Estimates for ideal, clean interfaces

When hexagonal BaAg5 (10-10)/tetragonal silver indium selenide (110) is calculated with ML-estimated r2SCAN+rVV10 (remark: this method failed a lab check: work of separation), the separation work is 1.5 J/m2.

We ran ML-estimated r2SCAN+rVV10 on Nb(110) on OsO2(110) (rutile structure) (remark: this method has passed no lab check, and failed one on pairs that react) and found that its ideal work of separation (W_sep) is 4.31 J/m2.